According to ML-r²SCAN with hybrid band edges, amorphous Si0.6Sr0.4O0.97N0.42 on GaN (remark: a learned potential made the glass; this method failed a lab check) has a conduction band offset (insulator relative to the semiconductor) of 2.35 eV.